Machine-learning estimates:

Calculations on AlCaInS4 (Cmcm, No. 63) with ML-r²SCAN yield a r²SCAN bandgap excluding SOC of 1.78 eV.

With ML-r²SCAN, we obtain for Ag2BiMg8 (Imm2, No. 44) a ratio of bulk to shear moduli (K/G) of 2.51.

Calculations on HfRu3Zr4 (P4/mmm, No. 123) with ML-r²SCAN yield a maximum sphere-projected spin moment of 0.44 μ_B.

With ML-r2SCAN+rVV10 shifted to the HSE06 gap, we obtain for C11H17MgCl2As3 (P-1, No. 2) a reciprocal dispersive power of 26.3.

With ML-r²SCAN, we obtain for CsScNbO6 (Imma) a predicted smallest direct band-gap energy Eg,dir of 0.56 eV.

With ML-r²SCAN, we obtain for Ag5AuLiZn3 (P4/mmm, No. 123) an abs. cross section per particle volume (small sphere in water, 700–1350 nm) of 0.91 μm²/μm³.

Calculations on GaSe9Zr2 (P4/mmm, No. 123) with ML-r²SCAN yield a modulus of elasticity in tension of 48.2 GPa.

Calculations on NaInUCl6 (P-31c) with ML-r2SCAN+U shifted to the HSE06 gap yield a n at 589 nm of 1.84.